# Approximate values from a learned model for materials that may not exist (not first-principles results)

crystal & symmetry & theory & remark & estimated a$_{V}$ (lowest direct gap) [eV] \\
\hline
CaGeF$_{6}$ & #148 & ML-DFT-r2SCAN & - & -1.65 \\
Ni$_{3}$HfO$_{5}$ & #63 & ML-r2SCAN+U & - & 0.96 \\
CaSrAg$_{2}$As$_{2}$ & #1 & ML-r2SCAN+rVV10 & - & -2.72 \\
Na5Sr5Te3Se2F5 & P-1 & ML-DFT-r2SCAN & - & -3.19 \\
Co$_{3}$F$_{8}$·2H$_{2}$O & #2 & ML-r2SCAN+U & - & 1.13 \\
Sr$_{3}$Li$_{3}$Fe$_{7}$F$_{27}$ & #164 & ML-r2SCAN+U & - & 0.53 \\
CaTi2F10 & C2/c & ML-DFT-r2SCAN & - & -0.84 \\
Mn$_{2}$In$_{2}$O$_{7}$ & #227 & ML-r2SCAN+U & - & -5.28 \\
CaMg$_{5}$Se$_{6}$ & #12 & ML-DFT-r2SCAN & - & -3.32 \\
KCu7In8S16 & I-4 & ML-r2SCAN+rVV10 & - & -2.40 \\
CaZnPF & #129 & ML-DFT-r2SCAN & - & -0.09 \\
Na25Bi3O18 & P-3 & ML-DFT-r2SCAN & - & -1.76 \\
AgSnAsS$_{4}$ & #74 & ML-DFT-r2SCAN & - & -0.87 \\
Ta$_{2}$Tl$_{3}$Ga$_{5}$I$_{6}$O$_{14}$ & #164 & ML-r2SCAN+rVV10 & - & 0.16 \\
CuGeF$_{6}$ & #2 & ML-DFT-r2SCAN & - & 0.76 \\
Bi$_{2}$PrCrO$_{6}$ & #146 & ML-r2SCAN+U & 4f levels left out & 1.08 \\
Rb2CaBiAsPbBr12 & P-31c & ML-r2SCAN+rVV10 & - & 0.25 \\
Cs$_{2}$Rb$_{4}$Zn$_{18}$O$_{21}$ & #216 & ML-r2SCAN+rVV10 & - & -2.47 \\
CoPSe & #4 & ML-DFT-r2SCAN & - & -0.84 \\
AgTeF$_{5}$ & #62 & ML-r2SCAN+rVV10 & - & 1.26 \\
C$_{12}$H$_{12}$SrCl$_{2}$S$_{2}$O$_{2}$ & #2 & ML-r2SCAN+rVV10 & - & 0.59 \\
CsBi & #142 & ML-DFT-r2SCAN & - & -0.97 \\
SnP$_{2}$O$_{7}$ & #205 & ML-DFT-r2SCAN & - & -10.47 \\